Surrogate-model predictions for real and hypothetical materials (not calculations):

| formula | space group | system | functional | remark | (0/−1) defect level below the bottom of the conduction band [eV] |
|---|---|---|---|---|---|
| BaCuScTe2Se | Cmcm | Mg on Sc's site | ML-DD-RSH-CAM | further charges may be stable | 1.1 |
| BLaO<sub>5</sub>Si stillwellite | P3<sub>1</sub> | N<sub>O</sub> | ML-DD-RSH-CAM | further charges may be stable | 5.8 |
| Sr6Y2Al4O15 | C2 | manganese dopant on an yttrium site | ML-r²SCAN with HSE06 band edges | further charges may be stable | 3.2 |
| B<sub>11</sub>PSi<sub>2</sub> | Cmc2<sub>1</sub> | Pb<sub>B</sub> | ML-HSE06 | further charges may be stable | 0.7 |
| InP (indium(III) phosphide) | F-43m | Mg<sub>In</sub> | ML-r²SCAN+rVV10 with HSE06 band edges | further charges may be stable | 1.4 |
| Hg<sub>2</sub>P<sub>2</sub>Zn | P3m1 | O<sub>P</sub> | ML-HSE06 | further charges may be stable | 0.1 |
| SnTe (tin(II) telluride) | R3m | Cr<sub>Sn</sub> | ML-DD-RSH-CAM | further charges may be stable | 0.3 |
| palmierite-type barium orthophosphate | - | N<sub>O</sub> | ML-r²SCAN with HSE06 band edges | further charges may be stable | 4.2 |
| As<sub>2</sub>Mg | I4<sub>1</sub>22 | Fe<sub>As</sub> | ML-r²SCAN with HSE06 band edges | further charges may be stable | 0.6 |
| SrSi7As10 | P1 | As vacancy | ML-DD-RSH-CAM | further charges may be stable | 0.3 |
| CuGaSe<sub>3</sub>Zn | Cm | Mn<sub>Ga</sub> | ML-r²SCAN with HSE06 band edges | further charges may be stable | 1.0 |
| Cd<sub>2</sub>SeTe<sub>2</sub>Zn | Cmc2<sub>1</sub> | N<sub>Te</sub> | ML-HSE06 | further charges may be stable | 1.7 |
| CsS<sub>5</sub>SiTa | P-1 | V<sub>Ta</sub> | ML-r²SCAN+rVV10 with HSE06 band edges | further charges may be stable | 0.8 |
| zincblende zinc(II) oxide | - | Cl<sub>O</sub> | ML-HSE06 | further charges may be stable | 0.0 |
| AlInO<sub>4</sub>Zn | Cmcm | N<sub>O</sub> | ML-r²SCAN with HSE06 band edges | further charges may be stable | 2.0 |
| BaLiP | P6<sub>3</sub>/mmc | Ca<sub>Li</sub> | ML-HSE06 | further charges may be stable | 0.0 |